Task: estimate the ML-DFT-r2SCAN result for orthorhombic Na8LuCo4B14C10 in Amm2.
Answer: DOS at EF 0.129 per eV per atom

Q: What does ML-DFT-r2SCAN give for tetragonal Sr4HfN4 in I4/mmm?
A: The stiffness coefficient c11 is 135 GPa.

Task: estimate the ML-DFT-r2SCAN result for Mg2TbRh4Ge3 in P-4m2.
Answer: ρ0λ along the best axis 15.5 ×10⁻¹⁶ Ω m²

Q: What does ML-DFT-r2SCAN give for hexagonal strontium chlorovanadate in P63/m?
A: The predicted volumetric deformation potential of the energy gap is -0.64 eV.

Task: estimate the ML-DFT-r2SCAN result for triclinic CuOsF6 in P-1.
Answer: vib. free energy (50 K) 53.2 meV atom⁻¹

Task: estimate the ML-r²SCAN+rVV10 result for tetragonal Be2AsBr in I-42d.
Answer: SOC-corrected cohesive energy 3.47 eV atom⁻¹

Q: What does ML-DFT-HSE06 give for triclinic In8O9 in P-1?
A: The predicted Eg^dir is 1.91 eV.

Q: What does ML-r²SCAN+rVV10 give for orthorhombic Rb5Li5Th3Zr2Se15 in Cmcm?
A: The predicted smallest same-k valence-to-conduction gap with SOC is 1.73 eV.